A fitted model's guesses for materials that may not exist

compound; symmetry; system; theory; remark; result
zinc titanium oxide (Zn2Ti3O8); P4_332; In_Zn center, in the growth regime where the defect forms most readily; ML-r2SCAN with HSE06 band edges; further charges may be stable; defect formation energy at mid-gap -0.80 eV
mercury cadmium sulfide (Hg2CdS3); C2; V_Cd center, in the growth regime where the defect forms most readily; ML-r2SCAN with HSE06 band edges; further charges may be stable; defect formation energy at mid-gap 1.60 eV
intermetallic Sr2Sn; Pnma; Na_Sr center, in the growth regime where the defect forms most readily; ML-r2SCAN with HSE06 band edges; further charges may be stable; defect formation energy at mid-gap 0.19 eV
Cu6TaNbSe8; F-43m; N on Se's site, in the growth that favours it most; ML-r2SCAN with HSE06 band edges; further charges may be stable; defect formation energy at mid-gap 2.16 eV
ZnCa4Si2N6; Fddd; V_N center, in the growth regime where the defect forms most readily; ML-r2SCAN with HSE06 band edges; further charges may be stable; defect formation energy at mid-gap 1.37 eV
barium magnesium telluride (BaMgTe2); Pnma; N_Te center, in the growth regime where the defect forms most readily; ML-r2SCAN+rVV10 with HSE06 band edges; further charges may be stable; defect formation energy at mid-gap 2.24 eV
strontium gallium antimonide (Sr3GaSb3); P2_1/c; B_Sb center, in the growth regime where the defect forms most readily; ML-r2SCAN with HSE06 band edges; further charges may be stable; defect formation energy at mid-gap 3.40 eV
indium tantalum oxide (InTaO4); P2/c; Ca_In center, in the growth regime where the defect forms most readily; ML-r2SCAN with HSE06 band edges; further charges may be stable; defect formation energy at mid-gap 0.38 eV
rubidium tin oxide (Rb4SnO4); P-1; Rb_i center, in the growth regime where the defect forms most readily; ML-r2SCAN with HSE06 band edges; further charges may be stable; defect formation energy at mid-gap -0.16 eV
K2SiO2(NH2)2; P21/c; O vacancy, in the growth that favours it most; ML-r2SCAN with HSE06 band edges; further charges may be stable; defect formation energy at mid-gap 1.27 eV
barium selenide (BaSe3); P-42_1m; Br_Se center, in the growth regime where the defect forms most readily; ML-r2SCAN+rVV10 with HSE06 band edges; further charges may be stable; defect formation energy at mid-gap 1.06 eV
InBO3; R-3c; H_i center; an ML model of the study of a defect (r2SCAN, against HSE06's band edges); further charges may be stable; defect formation energy (DFE) with EF at the center of the band gap, under defect-favoring growth conditions 0.75 eV